{"compound": "CoSbTe", "space_group": "P213", "method": "ML-r2SCAN", "electronic permittivity by r2SCAN": 26.5}
{"compound": "Sr2PaCl8", "space_group": "Pnnm", "method": "ML-HSE06", "electronic permittivity": 3.00}
{"compound": "Mg5I2O12", "space_group": "P3221", "method": "ML-r2SCAN+U and HSE06", "electronic permittivity": 3.11}
{"compound": "MgMnZn2Te4O12", "space_group": "C2/c", "method": "ML-HSE06", "electronic permittivity": 3.83}
{"compound": "Er2Al10Zn21N26", "space_group": "I4122", "method": "ML-r2SCAN", "electronic permittivity": 6.13}
{"compound": "Li2BaSnS4", "space_group": "I-42m", "method": "ML-r2SCAN", "electronic permittivity by r2SCAN": 4.59}
{"compound": "Cs3KAs2O5", "space_group": "Cm", "method": "ML-r2SCAN", "electronic permittivity by r2SCAN": 2.88}
{"compound": "Ca2ScOsO6", "space_group": "P21/c", "method": "ML-r2SCAN", "electronic permittivity": 5.61}